Machine-learning estimates, not calculations

Task: estimate the ML-predicted r²SCAN+rVV10 result for a film of NbO(100) on CaHCl(001) (remark: this method failed a lab check: work of separation).
Answer: ideal work of separation (W_sep) 0.5 J/m^2

Q: What does ML-predicted r²SCAN+rVV10 give for a film of Nb5B6(010) on AuSn(10-11)?
A: The ideal work of separation (W_sep) is 3.2 J/m^2.

Task: estimate the ML-predicted r²SCAN+rVV10 result for C2/m TiO(20-1) on Fm-3m SrTe(100) (remark: this method failed a lab check: work of separation).
Answer: ideal work of separation (W_sep) 0.7 J/m^2

Task: estimate the ML-predicted r²SCAN+rVV10 result for a film of Li3As(10-10) on BaSi2O5(100).
Answer: ideal work of separation (W_sep) 0.7 J/m^2

Task: estimate the ML-predicted r²SCAN+rVV10 result for a film of MnPt(001) on Fe3Al2Si4(021).
Answer: ideal work of separation (W_sep) 3.7 J/m^2

Task: estimate the ML-predicted r²SCAN+rVV10 result for I-4 Cu2ZnSnS4(100) on P63mc GaN(11-20).
Answer: ideal work of separation (W_sep) 0.8 J/m^2

Task: estimate the ML-predicted r²SCAN+rVV10 result for Sc(0001) on NiGe(111) (MnP structure) (remark: this method has passed no lab check, and failed one on pairs that react).
Answer: separation work 3.5 J/m^2

Q: What does ML-predicted r²SCAN+rVV10 give for a film of TiRu(100) on Ba2CaWO6(110) (remark: this method failed a lab check: work of separation)?
A: The ideal work of separation (W_sep) is 3.3 J/m^2.